Estimates, from a fitted model

Columns: ML-estimated thermal conductivity [W m⁻¹ K⁻¹]; ML-estimated rigidity modulus [gigapascals]; ML-estimated atomic volume [Å³/atom]; ML-estimated Debye θ [kelvin]; ML-estimated melting temperature T_m [K]
CsPb0.42Sn0.58I3, 0.30, 7.4, 46.5, 114, 783
TlAsO2, 1.6, 13, 18.57, 185, 763
La5Y2, 10, 16, 35.9, 159, 1207
Al3Se6Sm, 0.8, 22, 24.9, 243, 1410
Tl3PS3, 0.45, 6.3, 26.1, 121, 641
KAgTe, 1.0, 14, 30.5, 172, 1091
CdSb2O4 (P4/nnc), 1.8, 18, 16.50, 225, 1032
MgGeP2, 21, 33, 21.9, 400, 1318
BaGa2Te4, 1.1, 15, 34.6, 167, 1198
AuO4Ta, 6.1, 52, 12.77, 304, 1452
F6SiZn, 4.0, 34, 11.42, 415, 827
HfGe0.99Si0.01O4, 6.9, 100, 10.32, 544, 1943
In2Se4Te3Zr2, 0.9, 16, 28.4, 173, 1250
Bi1.8Sb0.2S2Se, 0.67, 20, 26.2, 184, 978
Li0.84Si0.16, 9, 18, 16.14, 479, 827
Y0.77Lu0.23I3, 0.75, 8, 42.0, 123, 1132